Formula	Space group	Theory	Result
Zr8Ti2Cu9GeC10	I-4m2	an ML model of the bands' velocities (r2SCAN, with PBEsol's spin-orbit correction)	intraband plasma energy at the r2SCAN level 2.67 eV
Ca<sub>6</sub>PdIn<sub>3</sub>	No. 11	ML-r²SCAN	plasma energy ħω_p 1.93 eV
Y3Rh2IrZn3	P-62m	ML-r²SCAN	plasma energy ħω_p 3.56 eV
Sb2TiB2	I4/mmm	ML-r²SCAN	plasma energy ħω_p 4.24 eV
BaSr<sub>3</sub>LaMg<sub>24</sub>Ti<sub>3</sub>	No. 187	ML-r²SCAN	plasma energy ħω_p 2.10 eV
PrPtMg	No. 62	ML-r²SCAN	plasma energy ħω_p 3.41 eV
Ti<sub>6</sub>CoPd<sub>5</sub>	No. 71	ML-r²SCAN	plasma energy ħω_p 3.59 eV
MnFe<sub>5</sub>Pt<sub>2</sub>	No. 115	ML-r²SCAN	plasma energy ħω_p 4.70 eV
LaTaCuSi	No. 65	ML-r²SCAN	plasma energy ħω_p 3.20 eV
ScCuAl	F222	ML-r²SCAN	plasma energy ħω_p 3.09 eV
La<sub>2</sub>AuAl<sub>3</sub>	No. 194	ML-r²SCAN	plasma energy ħω_p 3.28 eV
Ca<sub>5</sub>Ga<sub>3</sub>	No. 140	ML-r²SCAN	plasma energy ħω_p 2.28 eV